crystal  space group  system  method  remark  result
Mg$_{2}$BeTe$_{3}$  Cc  Ho$_\text{Be}$ center, in the growth that favours it most  ML-r2SCAN+rVV10 with HSE06 band edges  further charges may be stable  defect formation energy E^f for a mid-gap Fermi level 1.59 eV
Hf$_{3}$Al in contact with Al$_{2}$O$_{3}$, with 4.5 O/nm² at the interface  -  -  ML-r²SCAN  a learned potential made the glass  unrelaxed work of separation 2.81 J/m2
CdRu on amorphous Al2O3  -  -  ML-r²SCAN  a learned potential made the glass; this method failed a lab check  metal gate effective work function 3.88 eV
a-In$_{20.4}$Si$_{11.3}$Ga$_{6}$O$_{62.3}$  -  -  ML-r²SCAN  a learned potential made the glass  ε$_{s}$ 11.2
ZnMn3O7·3H2O  R-3  -  ML-r2SCAN+U+rVV10 and HSE06  -  static dielectric constant ε$_{0}$ 11.1
ordered Rb0.25K0.5Li0.25Ge0.75Si0.25  I-42m, no. 121  -  ML-HSEsol  -  high-frequency dielectric constant 7.09
PtGa2V2Te7  R3m  at 300 K  ML-r²SCAN  -  κ$_{lat}$ without phonon-isotope scattering 7.8 W/m·K
Ga$_{2}$AsP–La$_{0.8}$Ta$_{0.2}$O$_{1.7}$ interface  -  -  ML-r2SCAN with hybrid band edges  a learned potential made the glass; this method failed a lab check  conduction band discontinuity (La$_{0.8}$Ta$_{0.2}$O$_{1.7}$ relative to Ga$_{2}$AsP) 1.63 eV
TaNi$_{3}$–ZnSe(110) interface  -  -  ML-r2SCAN with HSE06 band edges  this method failed a lab check  n-type barrier height 0.83 eV
C$_{5}$H$_{11}$N$_{2}$O$_{5}$P  P-1  -  ML-r2SCAN+rVV10  -  E$_{form}$ -0.69 eV atom⁻¹
sodium in silver at 400 K  -  -  ML-r²SCAN  -  grain-boundary segregation free energy ΔG$_{seg}$ -0.30 eV
fluorite-type ThO$_{2}$(111) covered by Au(001)  -  -  ML-r2SCAN+rVV10  this method failed a lab check  interfacial work of separation 0.84 J/m2
Cu$_{2}$O  Pn-3m  In$_\text{Cu}$ center  ML-r²SCAN  further charges may be stable  (0/-) acceptor level above the valence band 1.66 eV
a-(Zn$_{0.61}$Mg$_{0.39}$)O  -  -  ML-r2SCAN+rVV10  a learned potential made the glass  formation energy E$_{f}$ -2.01 eV atom⁻¹
BaRhBi$_{2}$(112) surface  Cmcm  -  ML-r2SCAN+rVV10  -  E$_{vac}$ − E$_{F}$ 3.63 eV
a-Hf$_{24.9}$Al$_{10.7}$Y$_{2.7}$O$_{45.7}$N$_{16.1}$  -  -  ML-r2SCAN+rVV10  a learned potential made the glass  dens. 8.01 g/cc